formula; space group; system; functional; work function φ [eV]
Nb4B; R-3m; (01-18) surface; ML-r2SCAN; 3.96
Nb3SnC; Cmcm; (010) surface; ML-r2SCAN; 4.53
NiTiO; P-3m1; (0001) surface; ML-r2SCAN; 5.68
VZnC; #1; (001) slab; ML-r2SCAN; 4.20
Ti4InGaC2; P-6m2; (11-20) surface; ML-r2SCAN; 3.49
Ce3BiO4; #123; (104) slab; ML-r2SCAN; 2.76
Co5GeB2; I4/mcm; (112) surface; ML-r2SCAN; 4.59
Ti3W13; Pm-3m; (221) surface; ML-r2SCAN; 4.20